Machine-learning estimates, not calculations

Q: What does surrogate r2SCAN+rVV10 give for a film of HoRh (110) on CdTe (100) (remark: this method failed a lab check: work of separation)?
A: The work of separation is 1.6 J m-2.

Task: estimate the surrogate r2SCAN+rVV10 result for a film of Ir₂Si (001) on Ta₂C (01-11).
Answer: work of separation 4.1 J m-2

Task: estimate the surrogate r2SCAN+rVV10 result for a film of ZrGe₂ (010) on SiS₂ (010) (remark: this method failed a lab check: work of separation).
Answer: work of separation 1 J m-2

Task: estimate the surrogate r2SCAN+rVV10 result for a film of Ti₂AlC (0001) on TiB (001).
Answer: work of separation 4.4 J m-2

Q: What does surrogate r2SCAN+rVV10 give for a film of NbRh₃ (110) on Nb₂GaC (10-10)?
A: The work of separation is 3 J m-2.

Task: estimate the surrogate r2SCAN+rVV10 result for a film of RbHoSe₂ (0001) on GaS (0001).
Answer: work of separation 0.2 J m-2

Q: What does surrogate r2SCAN+rVV10 give for a film of HfMo₂ (110) on Cs₂ZrCl₆ (110) (remark: this method failed a lab check: work of separation)?
A: The work of separation is 0.9 J m-2.

Q: What does surrogate r2SCAN+rVV10 give for a film of Cu₃Au (100) on TiN (100)?
A: The work of separation is 2 J m-2.

Task: estimate the surrogate r2SCAN+rVV10 result for P4/mmm NbRu(111) on I4/mmm Tb2O2Te(101) (remark: this method failed a lab check: work of separation).
Answer: work of separation 2.1 J m-2

Q: What does surrogate r2SCAN+rVV10 give for Pm-3m TiRu(110) on F-43m CdSe(110) (remark: this method failed a lab check: work of separation)?
A: The work of separation is 2.1 J m-2.

Q: What does surrogate r2SCAN+rVV10 give for a film of In (110) on Ta₃Al₂C (100)?
A: The work of separation is 2.5 J m-2.

Q: What does surrogate r2SCAN+rVV10 give for CuZn (110) on top of Al-terminated aluminium diboride-type AlB₂ (0001) (remark: this method has passed no lab check, and failed one on pairs that react)?
A: The work of separation is 2.6 J m-2.

Task: estimate the surrogate r2SCAN+rVV10 result for a film of AlPO₄ (0001) on RbLaSe₂ (10-14).
Answer: work of separation 1.2 J m-2

Task: estimate the surrogate r2SCAN+rVV10 result for a film of YPt₃ (100) on Ta (111).
Answer: work of separation 5.8 J m-2

Q: What does surrogate r2SCAN+rVV10 give for a film of Ta₃Al₂C (100) on Hf₃Si₂ (100)?
A: The work of separation is 5.1 J m-2.

Task: estimate the surrogate r2SCAN+rVV10 result for a film of SrPd₂ (111) on TiO (001).
Answer: work of separation 1.8 J m-2

Task: estimate the surrogate r2SCAN+rVV10 result for a film of Cs (110) on Nb (110).
Answer: work of separation 0.7 J m-2

Task: estimate the surrogate r2SCAN+rVV10 result for I-42d MgGeAs2(001) on P4/nmm SrTiN2(001).
Answer: work of separation 0.6 J m-2

Task: estimate the surrogate r2SCAN+rVV10 result for a film of Tc (10-10) on Rh₂S₃ (100) (remark: this method failed a lab check: work of separation).
Answer: work of separation 3 J m-2

Task: estimate the surrogate r2SCAN+rVV10 result for a film of Th (100) on ZrRu (100).
Answer: work of separation 4.5 J m-2

Q: What does surrogate r2SCAN+rVV10 give for P-6m2 NbN(10-12) on F-43m AlAs(110) (remark: this method failed a lab check: work of separation)?
A: The work of separation is 3 J m-2.

Q: What does surrogate r2SCAN+rVV10 give for Pm-3m VRh3(111) on Pm-3m ErMg(111)?
A: The work of separation is 3.7 J m-2.

Task: estimate the surrogate r2SCAN+rVV10 result for a film of PdTe (10-10) on YSF (0001) (remark: this method failed a lab check: work of separation).
Answer: work of separation 0.3 J m-2

Task: estimate the surrogate r2SCAN+rVV10 result for a film of Rh (100) on ZnIn₂Se₄ (100) (remark: this method failed a lab check: work of separation).
Answer: work of separation 1.9 J m-2

Task: estimate the surrogate r2SCAN+rVV10 result for a film of BaAgP (0001) on KAuO₂ (001).
Answer: work of separation 0.1 J m-2

Q: What does surrogate r2SCAN+rVV10 give for a film of SrPd₂ (100) on BeTe (100) (remark: this method failed a lab check: work of separation)?
A: The work of separation is 2.3 J m-2.

Q: What does surrogate r2SCAN+rVV10 give for a film of Ca₄As₂O (001) on MnS (100)?
A: The work of separation is 0.7 J m-2.

Task: estimate the surrogate r2SCAN+rVV10 result for Sc (0001) on top of FeB-type TiSi (001) (remark: this method has passed no lab check, and failed one on pairs that react).
Answer: work of separation 3 J m-2

Task: estimate the surrogate r2SCAN+rVV10 result for a film of body-centered cubic W (100) on AlP (110) (remark: this method failed a lab check: work of separation).
Answer: work of separation 3.5 J m-2

Task: estimate the surrogate r2SCAN+rVV10 result for a film of Ti₃SiC₂ (0001) on KBrO₃ (11-20) (remark: this method failed a lab check: work of separation).
Answer: work of separation 8 J m-2

Q: What does surrogate r2SCAN+rVV10 give for a film of NiGe (101) on SnSe (100) (Pnma) (remark: this method failed a lab check: work of separation)?
A: The work of separation is 1 J m-2.

Q: What does surrogate r2SCAN+rVV10 give for TiN (001) on top of rock salt-type TiC (001) (remark: this method has passed no lab check, and failed one on pairs that react)?
A: The work of separation is 1.4 J m-2.